Wherever a method is named below, the value is a machine-learned estimate of what it would give, not a calculation or measurement. Some random noise has been added.

For an interstitial hafnium atom at the junction of Ti2Ga3 and Si(111) (remark: an idealized interface), the best-site segregation energy at the ML-predicted DFT (r2SCAN) level of theory is -2.84 eV.
When one sulfur atom in an interstitial position trapped by a vacant site bordered by one Zn in substitutional positions in Ge (remark: all defects neutral) is treated with ML-predicted hybrid DFT (HSE06), the incremental interstitial binding energy is 4.3 eV.
Evaluating the complex binding energy for neutral pair from neutral constituents (positive means attraction) for a pair made of oxygen in an interstitial position and a chlorine-for-selenium substitution (Oᵢ–Cl_Se) in zincblende zinc(II) selenide (F4̄3m, no. 216) with ML-predicted hybrid DFT (HSE06) gives about 2.5 eV.
At the ML-predicted r²SCAN+rVV10 level, the work of separation (relaxed separated slabs minus the joined interface, per unit area, with the impurity on its preferred side) for Ni(111) on ZrO2(001) (tetragonal zirconia type) with chlorine at an areal density of 7.7 nm^-2 between them (remark: this method failed a lab check: a work of adhesion's change between two substrates) is 0.7 J m-2.
The ML-predicted DFT (r2SCAN) energy of segregation (dopant at the optimal interface site minus dopant in the semiconductor) for Zr5Si3 (Mn5Si3 type) on Si(111) with substitutional beryllium at the interface (remark: an idealized interface) is -1.5 eV.
System: a single bismuth atom replacing Ge at the interface that Ge(110) forms with GdSi (remark: an idealized interface); functional: ML-predicted DFT (r2SCAN); segregation energy: -2.30 eV.
Note that the ML-predicted r²SCAN+rVV10 relaxed film-substrate work of separation for Ag(111) on B-ended aluminium diboride-type TaB2(0001) with 2/3 ML of fluorine trapped beneath the film (remark: this method has passed no lab check, and failed one on pairs that react) is 0.6 J m-2.
The binding energy (positive if they attract) (between neutral defects) for a Zr interstitial defect complexed with substitutional Na (Zr_i–Na_Si) in silicon-I, according to ML-predicted hybrid DFT (HSE06), is 2.8 eV.
In the case of a film of Ag(111) on TaN-ended ε-Fe2N-type Ta2N(-12-11) with a sheet density of 8.8e14 chlorine atoms per cm² at the interface (remark: not checked against measurements), the separation energy per unit area (after relaxation, impurity kept on the side that minimizes the energy) from ML-predicted DFT (r2SCAN) is about 0.1 J m-2.
ML-predicted hybrid DFT (HSE06) | the B3SnV cluster in germanium | overall cluster binding energy (all species neutral, positive when more stable than the fully separated parts) | 0.87 eV
In this work, the minimum segregation energy (interface minus semiconductor interior, at the most favourable site) for one fluorine atom in an interstitial position at the interface that Si(001) forms with TiIr (remark: an idealized interface) at the ML-predicted DFT (r2SCAN) level is -0.9 eV.
If ML-predicted DFT (r2SCAN) is used for the interface between Na(110) and rhombohedral perovskite-type LaAlO3(10-10) containing aluminum impurities at 7.1e14 cm⁻² (remark: not checked against measurements), the resulting relaxed separation work (lower of the values for leaving the impurity on the film or on the substrate) is 0.8 J m-2.
ML-predicted hybrid DFT (HSE06) binding energy of the added interstitial for Si-I containing oxygen at an interstitial site attached to a single Be2V defect (remark: all defects neutral): 3.1 eV.
This section concerns Pt(111) on delafossite-type PdCoO2(01-12) with aluminum at a dose of 6.8e14 cm^-2 trapped beneath the film (remark: this method has passed no lab check, and failed one on pairs that react), whose work of separation (relaxed separated slabs minus the joined interface, per unit area, with the impurity on its preferred side) in ML-predicted r²SCAN+rVV10 is 2.7 J m-2.
The short answer is that the ML-predicted hybrid DFT (HSE06) binding energy (positive if bound) for neutral defects for the (Li_C + Ti_i) complex in cubic diamond (C) is 10.3 eV.
